At the ML-r2SCAN+rVV10 level, amorphous Ga31Sb31Sn23Zn15 oxide (remark: a learned potential made the glass) shows a formation energy of -1.75 eV per atom.
At the ML-r2SCAN+rVV10 level, amorphous hafnium aluminum zirconium silicon oxynitride (Hf$_{0.31}$Al$_{0.28}$Zr$_{0.22}$Si$_{0.19}$O$_{1.399}$N$_{0.307}$) (remark: a learned potential made the glass) shows a formation energy of -3.03 eV per atom.
According to ML-DFT-r2SCAN, amorphous Co56Fe31B13 (remark: a learned potential made the glass) has a formation energy of 0.04 eV per atom.
According to ML-r2SCAN+rVV10, amorphous Si53B47 at 2.412 g/cm³ (remark: a learned potential made the glass) has a formation energy of 0.31 eV per atom.
According to ML-r2SCAN+rVV10, amorphous Mg59Zr25Ta16 oxide (remark: a learned potential made the glass) has a formation energy of -3.17 eV per atom.
At the ML-r2SCAN+rVV10 level, a-La$_{0.33}$Mg$_{0.32}$Al$_{0.2}$Y$_{0.15}$O$_{x}$ (remark: a learned potential made the glass) shows a formation energy of -3.39 eV per atom.
At the ML-DFT-r2SCAN level, Mg$_{0.39}$P$_{0.32}$Ni$_{0.29}$ metallic glass (remark: a learned potential made the glass) shows a formation energy of -0.47 eV per atom.
According to ML-r2SCAN+rVV10, amorphous As30Te45Se25 (remark: a learned potential made the glass) has a formation energy of 0.07 eV per atom.